Machine-learning estimates for materials that may not exist:

Task: estimate the ML-DFT (r2SCAN) result for CCaNi (Pnma).
Answer: formation energy -0.09 eV atom⁻¹

Q: What does ML-r²SCAN+U give for the (100) surface of FeSc4O7 (P21/m) (from the bulk band edges)?
A: The ionization energy is 4.29 eV.

Task: estimate the ML-HSE06 + SOC result for the interface of gallium arsenide with Al$_{0.5}$Ga$_{0.5}$As$_{0.4375}$Sb$_{0.5625}$, pseudomorphic on GaAs(110) (remark: this method failed a lab check).
Answer: valence band offset ΔE$_{v}$ (positive if lower in Al$_{0.5}$Ga$_{0.5}$As$_{0.4375}$Sb$_{0.5625}$) -0.54 eV

Task: estimate the ML model of the study of a defect (r²SCAN, against HSE06's band edges) result for the point defect $\mathrm{V_{O}}$ in Al$_{10}$Ga$_{3}$La$_{3}$O$_{24}$ (P$\bar{1}$) (remark: further charges may be stable).
Answer: E$_{form}$ (mid-gap Fermi level, growth conditions favoring the defect) 1.70 eV

Task: estimate the ML-DFT (r2SCAN) result for Ga$_{3}$In$_{5}$N$_{8}$ (Cccm) (at 300 K).
Answer: isotopically pure κ$_{ph}$ 29.8 W m-1 K-1

Task: estimate the ML model of a learned potential result for amorphous LaSiON (27.6 at.% La, 13 at.% Si, 43.4 at.% O and 16 at.% N).
Answer: mass density (ρ) 5.40 g cm⁻³

Task: estimate the ML-DFT (r2SCAN) result for a dilute Ba solute in Nb (Im-3m).
Answer: heat of solution ΔH$_{sol}$ from the pure element 4.02 eV

Task: estimate the ML-r²SCAN with HSE06 band edges result for Cu on Si's site in BaCu6Si2S8 (Pbcm) (remark: further charges may be stable).
Answer: ε(0/-1) − E$_{v}$ 0.83 eV

Task: estimate the ML-hybrid DFT (HSE06) result for Be$_{3}$Cu$_{2}$O$_{4}$ (R$\bar{3}$m).
Answer: optical permittivity ε$_{opt}$ 4.41

Q: What does ML-r²SCAN+rVV10 give for PrBiO3 (Pnma)?
A: The bulk modulus is 104 GPa.

Task: estimate the ML-DFT (r2SCAN) result for YIn3I16 (P31c).
Answer: predicted band-gap energy 1.72 eV

Q: What does ML-DFT (r2SCAN) give for SrPd2Zn3 (Cmcm)?
A: The formation energy is -0.53 eV atom⁻¹.

Q: What does ML-r²SCAN+rVV10 give for orthorhombic indium vanadate (010) covered by orthorhombic barium bromide (100), coincidence cell 2 (remark: this method failed a lab check)?
A: The separation work is 0.97 J/m2.

Task: estimate the ML-r²SCAN+rVV10 with HSE06 band edges result for rhombohedral thallium(I) oxide (0001)/monoclinic magnesium metagermanate (110).
Answer: valence band offset ΔE$_{v}$ (positive if lower in MgGeO$_{3}$) 3.03 eV

Task: estimate the ML model of a learned potential result for amorphous Si28Sb3Te52Se17.
Answer: mass density (ρ) 4.15 g cm⁻³

Task: estimate the ML-r²SCAN+rVV10 with HSE06 band edges result for ruthenium(0001) on a tantalum pentoxide (111) (B-type pentoxide type) substrate.
Answer: Schottky barrier height for electrons 1.25 eV